Machine-learning estimates, not calculations

Crystal  Space group  Case  Theory  Result
alpha-quartz GeO2  P3121  Li on Ge's site next to interstitial vanadium (V, which isn't a vacancy)  ML-HSE  binding energy (positive if they attract) (Li_Ge(-3) + vanadium_i(+1) → Li_Ge–vanadium_i(-2)) 3.77 eV
wurtzite AlN  -  As-on-N substitution immediately neighbouring Ti on the Al sublattice  ML-estimated HSE06  binding energy at E_F = the conduction band's bottom 0.68 eV
polar orthorhombic HfO2  -  nearest-neighbor pair of a Lu_Hf substitution and a F atom occupying an O site  ML-predicted HSE06  binding energy (positive if they attract) (F_O(+1) + Lu_Hf(0) → F_O–Lu_Hf(+1)) 0.24 eV
SiGe, ordered as zinc blende (the real alloy is random)  -  O replacing a Ge atom paired with a H interstitial  estimated HSE06  charge-neutral pair binding energy 2.09 eV
monoclinic ZrO2  -  Ga substituting for Zr paired with an extra, interstitial K atom  surrogate HSE06  binding energy (positive if they attract) (between neutral defects) 5.22 eV
molybdenite (MoS2)  P63/mmc  W_Mo-Fe_i complex  ML-predicted HSE06  binding energy of the complex formed via W_Mo(0) + Fe_i(+2) → W_Mo–Fe_i(+2) -0.04 eV
bixbyite Y2O3  -  single F atom replacing O as a nearest neighbour of B at a site normally held by Y  surrogate HSE06  complex binding energy for total charge +1 0.76 eV
zinc-blende AlAs  F-43m  one I atom in place of a host As atom as a nearest neighbour of Si occupying one Al site  ML-predicted HSE06  stabilization energy of the pair in I_As(0) + Si_Al(+1) + 2 e⁻ → I_As–Si_Al(-1) 0.56 eV
rutile SnO2  P42/mnm  F on O's site next to Li on Sn's site  surrogate HSE06  binding energy of the neutral pair 3.38 eV
beta-Si3N4  -  C_N substitution paired with C substituting for N  estimated HSE06  charge-conserving binding energy for C_N(-1) + C_N(-1) → C_N–C_N(-2) -0.66 eV
sinoite (Si2N2O)  -  Sc occupying one Si site and the Sn-on-Si substitution side by side  surrogate HSE06  binding energy for all-neutral constituents 0.22 eV
c-BAs  -  complex of interstitial Li and the Al_B substitutional defect at nearest-neighbour separation  ML-HSE06  stabilization energy of the pair in Al_B(0) + Li_i(+1) → Al_B–Li_i(+1) 0.15 eV
rutile TiO2  -  complex of a single C atom replacing Ti and the Ni interstitial at nearest-neighbour separation  ML-estimated HSE06  stabilization energy of the pair in C_Ti(+2) + Ni_i(+2) → C_Ti–Ni_i(+4) 0.85 eV
low quartz (SiO2)  -  Cu_Si-Ga_Si complex  ML-predicted HSE06  binding energy (positive if they attract) (Cu_Si(-3) + Ga_Si(-1) → Cu_Si–Ga_Si(-4)) -2.14 eV
θ-Al2O3  -  La_Al-Ni_i pair  surrogate HSE06  binding energy of the +3 complex -0.02 eV
wurtzite ZnO  -  Sc_Zn substitutional defect as a nearest neighbour of one As atom in place of a host Zn atom  surrogate HSE06  binding energy (positive if they attract) (between neutral defects) -0.3 eV
CuAu-I ordered InGaAs2  P-4m2  Be_In substitutional defect and the Nb_Ga substitutional defect side by side, an ordered alloy  ML-HSE06  complex binding energy for total charge -1 0.13 eV
germanium-I  -  defect pair of the Li interstitial and the vanadium interstitial  estimated HSE06 hybrid DFT  binding energy (positive if they attract) (Li_i(+1) + vanadium_i(+1) → Li_i–vanadium_i(+2)) 0.06 eV
cubic GaP  -  C in place of one P atom paired with Se at a P site  surrogate HSE06  binding energy (positive if they attract) (Fermi level at mid-gap) 0.39 eV
3C-SiC  -  Cr_C-Zr_C pair  ML-predicted HSE06  fixed-charge binding energy (q = 0) 0.54 eV
zinc-blende InP  -  complex of Ga in place of one In atom and Ga on the P site  surrogate HSE06  binding energy (positive if they attract) (Fermi level at the conduction band's bottom) 0.14 eV
silicon  -  complex of a Co atom at an interstitial site and a Cr_i interstitial  surrogate HSE06  binding energy of the neutral pair 0.58 eV
wurtzite GaN  -  single C interstitial and one H atom in an interstitial position side by side  surrogate HSE06  binding energy for all-neutral constituents 2.65 eV
rhombohedral LaAlO3  -  Cl_O-Mg_Al complex  ML-estimated HSE06  complex binding energy, Cl_O(+1) + Mg_Al(-1) → Cl_O–Mg_Al(0) 0.42 eV